# Output of a DFT surrogate for real and hypothetical materials (not calculations)

Pu7H10Al3FNO12P3 (P-1)
functional: ML-r2SCAN+rVV10
valence-band density-of-states effective mass: 17.3 m_e